Estimates for ideal, clean interfaces

When Bi2MoO6(100) with a RbF(100) overlayer is calculated with surrogate r²SCAN+rVV10, the work of separation is 0.5 J/m².

We ran surrogate r²SCAN+rVV10 on Cr2AlC(0001) with an YP(100) overlayer and found that its work of separation is 2.85 J/m².

When Bi2O2S(110) with a TiRe(111) overlayer is calculated with surrogate r²SCAN+rVV10 (remark: this method failed a lab check: work of separation), the work of separation is 2.77 J/m².

We ran surrogate r²SCAN+rVV10 on P4132 Mo3Al2C(110) on Pa-3 CuS2(110) and found that its work of separation is 3.15 J/m².

We ran surrogate r²SCAN+rVV10 on Co2FeAl(100) with a Pd20Te7(01-12) overlayer and found that its work of separation is 3.16 J/m².

We ran surrogate r²SCAN+rVV10 on P6422 TaSi2(10-10) on F-43m YPtSb(110) (remark: this method failed a lab check: work of separation) and found that its work of separation is 2.78 J/m².

We ran surrogate r²SCAN+rVV10 on Fm-3m Au(100) on F-43m HfPdSn(100) (remark: this method failed a lab check: work of separation) and found that its work of separation is 2.86 J/m².

We ran surrogate r²SCAN+rVV10 on the Ti2N(110) (anti-rutile type)/Rh(001) interface (remark: this method has passed no lab check, and failed one on pairs that react) and found that its work of separation is 4.89 J/m².